Estimates, from a fitted model

The ML-estimated workfunction of RhZn2 takes the value 5.64 electron volts.